Machine-learning estimates for real and hypothetical materials.

Formula & Space group & System & Functional & Remark & Result \\
\hline
Ti5Se4(100)/rhombohedral LaAlO3(01-12) stack & - & - & ML-r2SCAN+rVV10 with HSE06 band edges & this method failed a lab check & Schottky barrier height for electrons 1.9 eV \\
Ti3PN & No. 63 & - & ML-PBEsol & - & electrical resistivity at 300 K 38 μΩ-cm \\
Mg(0001) grown on Ge2As2Te5(0001) & - & - & ML-r2SCAN+rVV10 & this method failed a lab check & interfacial work of separation 0.6 J/m² \\
Sc3SnO6 & No. 54 & (011) surface & ML-r2SCAN & - & specific surface energy 0.9 J/m² \\
Ti6In6GaPt2Rh & No. 174 & - & ML-r2SCAN & - & bulk modulus B 122 GPa \\
PdAgGa3 & No. 12 & - & ML-r2SCAN & - & ħω_p 5.5 eV \\
crystalline Os3Ru/a-HfO2 & - & - & ML-r2SCAN & a learned potential made the glass & rigid work of separation 1.6 J/m² \\
K2SO3 & No. 164 & - & ML-r2SCAN & - & effective mass of holes 5 m_e \\
SrMg11Pt & No. 12 & - & ML-r2SCAN & - & predicted band-gap energy 0.0 eV \\
CaZnAs & No. 12 & - & ML-HSEsol & without LO-TO splitting & highest phonon wavenumber at q = 0 (without LO–TO splitting) 238 cm-1 \\
Pm-3m Cu3Au(100) on P63/m Si3N4(0001) & - & - & ML-r2SCAN+rVV10 & this method failed a lab check & interfacial work of separation 2.6 J/m² \\
Ta2O3 & No. 167 & - & ML-PBEsol & - & predicted band-gap energy 0.0 eV \\
LaNbOSe & Cmme & - & ML-HSE06 & - & predicted band-gap energy 0.0 eV \\
melt-quenched amorphous Si15Te79S6 & - & - & ML-r2SCAN with HSE06's shift & a learned potential made the glass; this method failed a lab check & predicted optical band gap Eg from the Tauc plot 0.7 eV \\
BiCoTeO6 & No. 163 & - & ML-r2SCAN and HSE06 & - & electronic part of the relative permittivity (εel) 5.0 \\
Ni2GeAs & No. 31 & (101) surface & ML-RPBE & - & RPBE-calculated oxygen adsorption energy ΔE_O* 0.9 eV \\